Values estimated by a neural network for possibly hypothetical materials (not simulated directly).

| compound | functional | remark | work of separation [J/m2] |
|---|---|---|---|
| Pnma K2SO4(001) on P63/mmc RhTe(10-10) | ML-r2SCAN+rVV10 | this method failed a lab check | 0.24 |
| iridium monosilicide (101) [Pnma]/SrAg5 (0001) [P6/mmm] interface | ML-r2SCAN+rVV10 | this method failed a lab check | 2.41 |
| Pa-3 CuS2(100) on P21/c SrBiO3(10-1) | ML-r2SCAN+rVV10 | this method failed a lab check | 0.91 |
| niobium (110) [Im-3m]/TiSc3 (111) [P42/mnm] interface, fit 2 | ML-r2SCAN+rVV10 | this method failed a lab check | 3.27 |
| Pna21 BiInO3(100) on P-3m1 SnSe2(0001) | ML-r2SCAN+rVV10 | this method failed a lab check | 0.31 |
| strontium metaantimonate (11-20) [P-31m]/boron arsenide (111)A [F-43m] interface, fit 2 | ML-r2SCAN+rVV10 | this method failed a lab check | 2.70 |
| Fm-3m Tl2PtCl6(100) on 4H SiC(10-10) | ML-r2SCAN+rVV10 | this method failed a lab check | 0.69 |
| AlGa3N4 (010) [Cm] [wurtzite (11-20)]/ZrIr3 (111) [Pm-3m] interface | ML-r2SCAN+rVV10 | this method failed a lab check | 3.16 |
| Ir4Si5 (001) [P21/m]/zirconium dodecaboride (100) [Fm-3m] interface | ML-r2SCAN+rVV10 | this method failed a lab check | 3.43 |
| zinc diselenide (100) [Pa-3]/zirconium molybdate (20-1) [C2/c] interface | ML-r2SCAN+rVV10 | this method failed a lab check | 0.45 |
| zirconium diselenide (0001) [P-3m1]/silver gallium selenide (110) [I-42d] interface | ML-r2SCAN+rVV10 | this method failed a lab check | 0.22 |
| Pa-3 PdSb2(100) on P31c Ge3N4(10-10) | ML-r2SCAN+rVV10 | this method failed a lab check | 1.55 |